Surrogate-model predictions

1. C2/m Ni3Sn4(100) on Fm-3m Al(100): ML-r2SCAN+rVV10 work of separation W_sep 2.79 J/m²
2. Nb₄N₅(001) [I4/m]/MnF₂(110) [P4₂/mnm] interface: ML-r2SCAN+rVV10 (remark: this method failed a lab check: work of separation) work of separation W_sep 1.4 J/m²
3. Hf₅Ge₃(101̄0) [P6₃/mcm]/Rb₂PtS₂(001) [Immm] interface: ML-r2SCAN+rVV10 (remark: this method failed a lab check: work of separation) work of separation W_sep 0.45 J/m²
4. Zr(0001)/niobium monoxide-structured NbO(110) interface: ML-r2SCAN+rVV10 (remark: this method has passed no lab check, and failed one on pairs that react) work of separation W_sep 3.75 J/m²
5. MoP(0001) [P6̄m2]/NbN(100) [Fm3̄m] interface: ML-r2SCAN+rVV10 work of separation W_sep 3.5 J/m²
6. FeSe₂(101) [Pnnm]/InN(112̄0) [P6₃mc] interface: ML-r2SCAN+rVV10 work of separation W_sep 1.33 J/m²
7. W(100) [Im3̄m]/ZnAl₂S₄(100) [Fd3̄m] interface: ML-r2SCAN+rVV10 (remark: this method failed a lab check: work of separation) work of separation W_sep 2.6 J/m²
8. R-3c MgCO3(10-14) on Fm-3m Cs2PbCl6(100): ML-r2SCAN+rVV10 work of separation W_sep 0.18 J/m²
9. Rh₂P(110) [Fm3̄m]/In(001) [I4/mmm] interface: ML-r2SCAN+rVV10 work of separation W_sep 2.53 J/m²
10. I4/mcm SrS2(112) on Cmcm Sr3Sn2O7(100): ML-r2SCAN+rVV10 work of separation W_sep 0.77 J/m²
11. P63/mmc C(0001) on P63/mcm Y5Ge3(0001): ML-r2SCAN+rVV10 work of separation W_sep 1.02 J/m²
12. GaSe(0001) [P6̄m2]/MgGeO₃(111̄) [C2/c] interface: ML-r2SCAN+rVV10 work of separation W_sep 0.37 J/m²
13. KAuO₂(010) [Pmmm]/MgH₂(100) [P4₂/mnm] interface: ML-r2SCAN+rVV10 work of separation W_sep 0.11 J/m²
14. Bi(0001)/Si₃N₄(101̄0) (α-silicon nitride type) interface: ML-r2SCAN+rVV10 (remark: this method failed its lab check) work of separation W_sep 0.66 J/m²
15. ZrW₂(110) [Fd3̄m]/RuO₂(100) [P4₂/mnm] interface: ML-r2SCAN+rVV10 work of separation W_sep 6.1 J/m²
16. NbRh₃(111) [Pm3̄m]/Ta₄AlC₃(0001) [P6₃/mmc] interface: ML-r2SCAN+rVV10 work of separation W_sep 5.37 J/m²
17. Ag₂SO₄(111) [Fddd]/Th₃N₄(0001) [R3̄m] interface: ML-r2SCAN+rVV10 work of separation W_sep 1.41 J/m²
18. P63/mmc Ru(10-11) on P6222 TaGe2(10-10): ML-r2SCAN+rVV10 work of separation W_sep 4.59 J/m²
19. LiPb(101̄1) [R3̄m]/SrRuO₃(010) [Pnma] interface: ML-r2SCAN+rVV10 work of separation W_sep 2.87 J/m²
20. Sr₂Ru₃O₁₀(101̄) [C2/m]/Ba₂HfS₄(001) [I4/mmm] interface: ML-r2SCAN+rVV10 (remark: this method failed a lab check: work of separation) work of separation W_sep 0.83 J/m²
21. TiRu(100) [Pm3̄m]/Ti₂AlN(0001) [P6₃/mmc] interface: ML-r2SCAN+rVV10 work of separation W_sep 5.35 J/m²
22. TaO₂(100) [P4₂/mnm]/NbAs₂(101̄) [C2/m] interface: ML-r2SCAN+rVV10 work of separation W_sep 0.73 J/m²
23. Zn(0001)/rutile-structured SnO₂(110) interface: ML-r2SCAN+rVV10 (remark: this method failed a lab check: a work of adhesion's change between two substrates) work of separation W_sep 1.25 J/m²
24. NbIr(101) [P4/mmm]/AgInSe₂(110) [I4̄2d] interface: ML-r2SCAN+rVV10 (remark: this method failed a lab check: work of separation) work of separation W_sep 2.11 J/m²